ML-r2SCAN+rVV10 predicts that orthorhombic francium tin arsenide Fr2SnAs2 [Ibam, orthorhombic] has a c-axis hole effective mass of 0.59 m_0.

ML-r2SCAN meta-GGA predicts that orthorhombic AgCrGeS3 [Cmcm, orthorhombic] has a c-axis hole effective mass of 1.33 m_0.

ML-r2SCAN+rVV10 predicts that orthorhombic calcium phosphide Ca4P3 [Pbam, orthorhombic] has a c-axis hole effective mass of 0.89 m_0.

ML-r2SCAN+rVV10 gives monoclinic C16H16N2O4Sn [C2/c, monoclinic] a c-axis hole effective mass of 4.3 m_0.

ML-r2SCAN+rVV10 gives tetragonal cesium hafnium telluride Cs4HfTe4 [I-42m, tetragonal] a c-axis hole effective mass of 2.48 m_0.

ML-r2SCAN+U+rVV10 gives MnAl2V2In2I18Br4 [C2/m] a c-axis hole effective mass of 5.6 m_0.

ML-r2SCAN+rVV10 gives rhombohedral Ba8Be2P5F5 [R-3m, rhombohedral] a c-axis hole effective mass of 7.8 m_0.

ML-r2SCAN+rVV10 gives orthorhombic GeSb2S4 [Pbam, orthorhombic] a c-axis hole effective mass of 0.58 m_0.

ML-r2SCAN+rVV10 predicts that Rb2AgZnCl5 [I4/mcm] has a c-axis hole effective mass of 3.3 m_0.

ML-r2SCAN meta-GGA gives trigonal lanthanum indium tungsten oxide LaInWO6 [P312, trigonal] a c-axis hole effective mass of 3.0 m_0.

ML-r2SCAN+rVV10 predicts that triclinic Na2Mn2Te2PH3 [P-1, triclinic] has a c-axis hole effective mass of 2.38 m_0.

ML-r2SCAN+U predicts that La8Ga4FeBi3O24 [R-3] has a c-axis hole effective mass of 2.71 m_0.

ML-r2SCAN meta-GGA gives monoclinic Sr2Th3Zr3Cd2O16 [C2/m, monoclinic] a c-axis hole effective mass of 3.4 m_0.

ML-r2SCAN+rVV10 predicts that K4TlCl5 [Pnn2] has a c-axis hole effective mass of 1.23 m_0.

ML-r2SCAN+rVV10 predicts that triclinic Cs3Rb2ZnB2Br13 [P-1, triclinic] has a c-axis hole effective mass of 7.9 m_0.

ML-r2SCAN+rVV10 predicts that CsRb2CdCl5 [I4/mcm] has a c-axis hole effective mass of 6.7 m_0.

ML-r2SCAN+rVV10 gives triclinic Cs6SrSbS6 [P-1, triclinic] a c-axis hole effective mass of 6.7 m_0.

ML-r2SCAN+U gives orthorhombic gallium cobalt oxide Ga3CoO6 [Cmc2_1, orthorhombic] a c-axis hole effective mass of 7.2 m_0.

ML-r2SCAN+rVV10 gives Ba2In5P5 [Pnma] a c-axis hole effective mass of 0.71 m_0.

ML-r2SCAN+rVV10 gives C10H15ClN4O2S [P-1] a c-axis hole effective mass of 5.4 m_0.

ML-r2SCAN+U gives tetragonal Rb2USBr5 [I4mm, tetragonal] a c-axis hole effective mass of 2.71 m_0.

ML-r2SCAN+U predicts that Fe3CoO6 [C2/m] has a c-axis hole effective mass of 2.40 m_0.

ML-r2SCAN meta-GGA predicts that La2ZnZrSe6 [R-3] has a c-axis hole effective mass of 0.45 m_0.

ML-r2SCAN meta-GGA predicts that orthorhombic sodium plutonium fluoride Na2PuF6 [Immm, orthorhombic] has a c-axis hole effective mass of 13.1 m_0.

ML-r2SCAN+U gives tetragonal BaLaNiBiO6 [I-4, tetragonal] a c-axis hole effective mass of 1.55 m_0.

ML-r2SCAN+rVV10 gives triclinic Na3LaBr3Cl3 [P-1, triclinic] a c-axis hole effective mass of 2.26 m_0.

ML-r2SCAN+rVV10 predicts that orthorhombic thallium indium bromide TlInBr2 [Amm2, orthorhombic] has a c-axis hole effective mass of 0.45 m_0.

ML-r2SCAN meta-GGA gives Ca10Ce3O12(SO4)3F2 [P-6] a c-axis hole effective mass of 8.3 m_0.

ML-r2SCAN meta-GGA gives CaIn2O4 [P21/c] a c-axis hole effective mass of 3.1 m_0.

ML-r2SCAN+rVV10 predicts that In3Y3US8 [R-3m] has a c-axis hole effective mass of 1.39 m_0.

ML-r2SCAN meta-GGA predicts that orthorhombic Y4InSbS9 [Aea2, orthorhombic] has a c-axis hole effective mass of 5.4 m_0.

ML-r2SCAN meta-GGA gives tetragonal zirconium ruthenium palladium antimonide Zr2RuPdSb2 [I-42d, tetragonal] a c-axis hole effective mass of 1.15 m_0.